Learned estimates of DFT results for possibly hypothetical materials.

## Hf(0001) on top of Sr2ZnN2(001)
ML-r2SCAN+rVV10 with HSE06 band edges results
remark: this method failed a lab check
electron Schottky barrier: 0.52 eV

## La2Ni2Ag3 in C2/m
ML-r²SCAN results
K0: 77 GPa

## SbNbO4 in P-1
ML-r²SCAN results
remark: without LO-TO splitting
highest phonon wavenumber at q = 0 (without LO–TO splitting): 888 1/cm

## amorphous AlYO3 on a GaN substrate
ML-r2SCAN with hybrid band edges results
remark: a learned potential made the glass; this method failed a lab check
conduction band lineup (AlYO3 measured from GaN): 1.90 eV

## Hf5In3 in I4/mcm, (001) facet
ML-r²SCAN results
workfunction: 3.91 eV

## In0.3125Ga0.6875As/In0.0625Al0.9375As0.1875P0.8125 on InP(110)
ML-HSE06 with spin–orbit coupling results
remark: this method failed a lab check
conduction band lineup (In0.0625Al0.9375As0.1875P0.8125 measured from In0.3125Ga0.6875As): 0.44 eV

## TiB2 in Amm2, (011) facet
ML-r²SCAN results
workfunction: 4.36 eV

## H24C15SeN16O13 in P1
ML-r2SCAN+rVV10 results
E_f: -0.36 eV/atom

## Sr2ZnAl2 in Immm, (015) facet
ML-RPBE results
adsorption energy of CO calculated with the RPBE functional: -0.89 eV

## NbPt3 in I4/mmm, neutral Nb vacancy, Nb-rich
ML-r²SCAN results
formation energy: 3.24 eV

## CsBaHf6N9 in P312, (11-20) surface, from the bulk band edges
ML-HSE results
valence band maximum below the vacuum level: 3.80 eV

## Mo3Al/amorphous Al2O3 gate stack, interfacial oxygen 2 nm⁻²
ML-r²SCAN results
remark: a learned potential made the glass
work of separation W_sep without relaxation: 2.06 J m-2

## Mn in I-43m, cadmium dissolved at low concentration
ML-r²SCAN results
solution enthalpy referenced to the pure solute element: 0.32 eV

## MgZnGe in P63/mmc, (10-12) facet
ML-r²SCAN results
workfunction: 4.15 eV

## V2AuAl in Cm
ML-r²SCAN results
K0: 137 GPa

## SbAsS3 in P21/m
ML-r2SCAN+rVV10 results
shear elastic modulus: 13.7 GPa